# A fitted model's guesses for possibly hypothetical materials (not simulated directly)

interface of LaGaO3 with BaHf0.75Sn0.25O3, pseudomorphic on LSAT(001)
functional: an ML model of a dielectric-dependent hybrid + spin-orbit coupling
remark: this method failed a lab check
valence band discontinuity ΔE_v (positive if higher in the first layer): 0.29 eV

β-AlIn0.25Ga0.75O3/β-Ga2O3 on β-Al1.25Ga0.75O3(010)
functional: an ML model of a dielectric-dependent hybrid + spin-orbit coupling
remark: this method failed a lab check
valence band discontinuity ΔE_v (positive if higher in the first layer): -0.03 eV

interface of Sr0.5Pb0.5TiO3 with K0.5Ag0.5TaO3, pseudomorphic on Sr0.5Pb0.5HfO3(001)
functional: an ML model of a dielectric-dependent hybrid + spin-orbit coupling
remark: this method failed a lab check
valence band discontinuity ΔE_v (positive if higher in the first layer): 0.64 eV

interface of La0.5Bi0.5AlO3 with Ba0.5Ca0.5Hf0.75Ti0.25O3, pseudomorphic on Ba0.5Pb0.5TiO3(001)
functional: an ML model of a dielectric-dependent hybrid + spin-orbit coupling
remark: this method failed a lab check
valence band discontinuity ΔE_v (positive if higher in the first layer): 0.56 eV

β-In0.5Ga1.5O3/β-AlIn0.25Ga0.75O3 on β-Al0.5Ga1.5O3(−201)
functional: an ML model of a dielectric-dependent hybrid + spin-orbit coupling
remark: this method failed a lab check
valence band discontinuity ΔE_v (positive if higher in the first layer): 0.41 eV

β-Al1.25In0.25Ga0.5O3/β-Al0.75Ga1.25O3 on β-Al1.5In0.5O3(010)
functional: an ML model of a dielectric-dependent hybrid + spin-orbit coupling
remark: this method failed a lab check
valence band discontinuity ΔE_v (positive if higher in the first layer): -0.18 eV

interface of PbSnO3 with K0.5Na0.5SbO3, pseudomorphic on Ba0.5Pb0.5TiO3(001)
functional: an ML model of a dielectric-dependent hybrid + spin-orbit coupling
remark: this method failed a lab check
valence band discontinuity ΔE_v (positive if higher in the first layer): 1.02 eV

interface of CaHfO3 with NaSbO3, pseudomorphic on PrScO3(001)
functional: an ML model of a dielectric-dependent hybrid + spin-orbit coupling
remark: this method failed a lab check
valence band discontinuity ΔE_v (positive if higher in the first layer): 0.15 eV